These calculated values have been blurred a little, so none is exact.

The hole barrier for a V3Ir contact to Si(111) (remark: this method failed its lab check), according to approximate r2SCAN with HSE06 band edges, is 0.6 eV.
Method: approximate hybrid DFT (HSE06); property: energy relative to the main interface site (in place of N, in the interior of Al0.25Ga0.75N); structure: As in place of N at the interface of Al0.25Ga0.75N on GaN(0001) (2.85×10¹⁴ per cm²); value: 0.32 eV.
Modelling the Ca–Ge complex (Ca_Al–Ge_Al) in wurtzite AlN with approximate hybrid DFT (HSE06), one finds that the metastable transition level below conduction band (-1/-2) is 1.39 eV.
Based on approximate r2SCAN (VASP, relaxed), the shift of the electron barrier for C in a void of the film (site 2, with no as neighbours) at a contact of amorphous Ti0.33Si0.67 on Si, sample 3 is estimated at -0.02 eV.
Based on approximate DFT (r2SCAN), the upper bound on the migration barrier (in all three dimensions) for Ti hopping between interstitial positions in AlLaO3 (R-3c, No. 167, rhombohedral, 2+ charge state) (remark: At the highest saddle the closed shell isn't the lowest electronic state; If the spin changes on the way, to 2 unpaired electrons, the barrier in r2SCAN could be as low as 0.64 eV; If the spin changes on the way, to 2 unpaired electrons, the barrier in HSE06 could be as low as 0.59 eV) is estimated at 1.45 eV.
With approximate r2SCAN+rVV10 with HSE06 band edges, the electron barrier from the lower sheet into the upper for CH on MoSi2N4 is about 2.6 eV.
Result for a hafnium–oxygen divacancy (V_Hf–V_O) in HfO2 (Pca21, No. 29) (remark: v_Hf–v_O(-4) may not be converged; v_Hf–v_O(-6) may not be converged), approximate hybrid DFT (HSE06) level, transition level below conduction band (-4/-6): about 0.38 eV.
